Machine-learning estimates, not calculations

Substitutional Sb on the Ga site neighboring an interstitial Na atom in zinc-blende gallium phosphide [F$\bar{4}$3m, No. 216] was studied in estimated HSE06 (remark: shallow levels aren't counted), where its transition level above valence band (+3/+1) equals 0.8 eV.
Substitutional Be on the Si site neighboring an interstitial Fe atom in zinc-blende Si$_{0.5}$Ge$_{0.5}$ [F$\bar{4}$3m, No. 216] (an ordered alloy) was studied in ML-HSE06 (remark: shallow levels aren't counted), where its transition level above valence band (0/-1) equals 0.18 eV.
N on O's site next to interstitial Ni in theta-Al2O3 [C2/m] was studied in estimated HSE06 (remark: shallow levels aren't counted), where its transition level above valence band (+1/0) equals 3.11 eV.
C on Si's site next to Ga on O's site in alpha-quartz SiO2 [P3221] was studied in ML-HSE06 (remark: shallow levels aren't counted), where its transition level above valence band (+1/0) equals 4.05 eV.
A vacancy of Ga next to interstitial N in wurtzite GaN [P63mc] was studied in estimated HSE06 (remark: shallow levels aren't counted), where its transition level above valence band (0/-1) equals 2.23 eV.
Within ML-HSE06, substitutional Ge on the Zn site neighboring substitutional Hf on the Zn site in cubic zinc sulphide (remark: shallow levels aren't counted) is found to have a transition level above valence band (+1/0) of 2.56 eV.
Within estimated HSE06, a vacancy on the Zr sublattice neighboring a vacancy on the Zr sublattice in monoclinic ordered Hf$_{0.5}$Zr$_{0.5}$O$_{2}$ [Pc, No. 7] (an ordered alloy) (remark: shallow levels aren't counted) is found to have a transition level above valence band (-3/-4) of 2.08 eV.
Ag on In's site next to Mg on In's site in bixbyite In2O3 [Ia-3] was studied in ML-HSE06 (remark: shallow levels aren't counted), where its transition level above valence band (0/-1) equals 1.17 eV.